Estimates, from a fitted model

For each compound: ML-estimated highest optical phonon frequency [THz]; ML-estimated room-temperature thermal conductivity [W/(m K)]; ML-estimated volume per atom [Å³]
Tl4C3 17.5 11.4 19.55
Co0.88Cu0.12Fe2O4 19.8 7.1 10.51
Mn6Ge 9.00 7.9 12.90
EuCuGa (P6/mmm, no. 191) 5.96 15.9 22.0
Cs1.6Rb0.4SiF6 (Fm-3m, no. 225) 22.1 1.00 19.25
Eu3ErMnS6 9.69 1.19 23.1
CaGa2Te4 7.30 1.07 31.0
Rh3C 16.8 22.1 11.96
LaBaGeH4Ga 34.8 1.98 16.59
Li3Re2NiPO12 34.4 2.23 11.42
Pb0.84Sn0.16S 4.95 0.76 25.9
CdSn 3.25 63 24.7
R-3m Cs2LiInBr6 7.36 0.462 33.1
Gd4Cl7 7.89 1.52 26.4
BaAgSn2 4.91 13.7 29.2
Mg2P1.17As0.83O7 36.4 4.07 11.12